- P63mc CdSe(11-20) on P63/mmc BaNiO3(11-20): ML-r²SCAN+rVV10 with HSE06 band edges ΔEv (CdSe relative to BaNiO3) 1.77 eV
- perovskite LaLuO3 (001)/hexagonal WSe2 (0001) heterojunction: ML-r²SCAN+rVV10 with HSE06 band edges ΔEv (LaLuO3 relative to WSe2) -0.91 eV
- F-43m ZnTe(110) on Pnma Sb2Se3(100): ML-r²SCAN+rVV10 with HSE06 band edges ΔEv (ZnTe relative to Sb2Se3) 0.56 eV
- Pnma CaZrO3(010) on R-3c LaAlO3(10-14), fit 2: ML-r²SCAN+rVV10 with HSE06 band edges ΔEv (CaZrO3 relative to LaAlO3) -0.05 eV
- tetragonal ZrO2 (100)/tetragonal Na2HgO2 (001) heterojunction: ML-r²SCAN+rVV10 with HSE06 band edges ΔEv (ZrO2 relative to Na2HgO2) -0.41 eV
- C2/c PrNbO4(010) on Pbcm CaNb2O4(010): ML-r²SCAN+rVV10 with HSE06 band edges (remark: 4f levels left out) ΔEv (PrNbO4 relative to CaNb2O4) -4.85 eV
- Pn-3m Cu2O(111) on P-4m2 AlGaAs2(100) [zincblende (110)], fit 2: ML-r²SCAN+rVV10 with HSE06 band edges ΔEv (Cu2O relative to AlGaAs2) -0.36 eV
- tetragonal Sr2TiO4 (001)/hexagonal WS2 (0001) heterojunction, lattice match 2: ML-r²SCAN+rVV10 with HSE06 band edges ΔEv (Sr2TiO4 relative to WS2) 0.16 eV
- rock-salt LiF (100)/cubic LaN (100) heterojunction: ML-r²SCAN+rVV10 with HSE06 band edges ΔEv (LiF relative to LaN) -5.81 eV
- Fd-3m MgSc2S4(110) on Pnma GeS(100), fit 2: ML-r²SCAN+rVV10 with HSE06 band edges ΔEv (MgSc2S4 relative to GeS) -1.59 eV
- rhombohedral InF3 (10-11)/rhombohedral RbSmO2 (0001) heterojunction: ML-r²SCAN+rVV10 with HSE06 band edges (remark: 4f levels left out) ΔEv (InF3 relative to RbSmO2) -5.46 eV
- trigonal SnS2 (0001)/cubic SrF2 (111) heterojunction: ML-r²SCAN+rVV10 with HSE06 band edges ΔEv (SnS2 relative to SrF2) 2.09 eV
- tetragonal PbTiO3 (100)/tetragonal CuGaSe2 (103) heterojunction, lattice match 4: ML-r²SCAN+rVV10 with HSE06 band edges ΔEv (PbTiO3 relative to CuGaSe2) -1.00 eV
- rhombohedral ZnPdF6 (0001)/α-AlAsO4 (0001) heterojunction: ML-r²SCAN+rVV10 with HSE06 band edges ΔEv (ZnPdF6 relative to AlAsO4) -1.53 eV
- tetragonal MgF2 (110)/triclinic CaGe2O5 (10-1) heterojunction: ML-r²SCAN+rVV10 with HSE06 band edges ΔEv (MgF2 relative to CaGe2O5) -2.78 eV
- perovskite GdGaO3 (100)/cubic InSb (110) heterojunction: ML-r²SCAN+rVV10 with HSE06 band edges (remark: 4f levels left out) ΔEv (GdGaO3 relative to InSb) -3.43 eV
- monoclinic Cu2GeSe3 (010)/monoclinic MgWO4 (010) heterojunction: ML-r²SCAN+rVV10 with HSE06 band edges ΔEv (Cu2GeSe3 relative to MgWO4) 3.20 eV
- rhombohedral YI3 (0001)/hexagonal BN (0001) heterojunction: ML-r²SCAN+rVV10 with HSE06 band edges ΔEv (YI3 relative to BN) 0.01 eV
- tetragonal InGaAs2 (112) [zincblende (110)]/trigonal SiO2 (10-10) heterojunction: ML-r²SCAN+rVV10 with HSE06 band edges ΔEv (InGaAs2 relative to SiO2) 3.68 eV
- rhombohedral Al2O3 (0001)/CdSb-type ZnAs (001) heterojunction: ML-r²SCAN+rVV10 with HSE06 band edges ΔEv (Al2O3 relative to ZnAs) -3.26 eV
- cubic CsCl (100)/γ-Bi2MoO6 (110) heterojunction: ML-r²SCAN+rVV10 with HSE06 band edges ΔEv (CsCl relative to Bi2MoO6) -0.55 eV
- monoclinic Al2O3 (100)/orthorhombic ThS2 (100) heterojunction: ML-r²SCAN+rVV10 with HSE06 band edges ΔEv (Al2O3 relative to ThS2) -0.90 eV
- orthorhombic Sr2Ta2O7 (010)/rhombohedral Ba3As2O8 (01-12) heterojunction: ML-r²SCAN+rVV10 with HSE06 band edges ΔEv (Sr2Ta2O7 relative to Ba3As2O8) -0.12 eV
- rhombohedral CaCO3 (10-11)/hexagonal ZnO (11-20) heterojunction: ML-r²SCAN+rVV10 with HSE06 band edges ΔEv (CaCO3 relative to ZnO) -0.63 eV